ML-r²SCAN+U predicts that the (10-2) surface of Sr3LiCuPO10 [P1] (from the bulk band edges) has an ionisation energy of 5.47 eV.
ML-r²SCAN+U predicts that CdNb2O6(0 0 1) surface [#136] (from the bulk band edges) has an ionisation energy of 6.06 eV.
ML-DFT-r2SCAN gives F6H8N2Si(2 1 0) surface [#225] (from the bulk band edges) an ionisation energy of 8.89 eV.
ML-DFT-HSE06 predicts that Ca2O9SrTi3(1 1 0) surface [#35] (from the bulk band edges) has an ionisation energy of 6.98 eV.